Surrogate-model predictions for materials that may not exist (not simulated directly)

[ML-r2SCAN+rVV10] IGZO glass (In:Ga:Zn = 48:44:8) (remark: a learned potential made the glass): tensile modulus = 110 GPa
[ML-r2SCAN+rVV10] Al23.1Si19.7O23.4N33.7 glass (remark: a learned potential made the glass): tensile modulus = 198 GPa
[ML-r2SCAN+rVV10] Hf13.1Zr12Al6.2Si5.1O50.8N12.7 glass (remark: a learned potential made the glass): tensile modulus = 143 GPa
[ML-r2SCAN+rVV10] amorphous Mo66B34 oxide (remark: a learned potential made the glass): tensile modulus = 39 GPa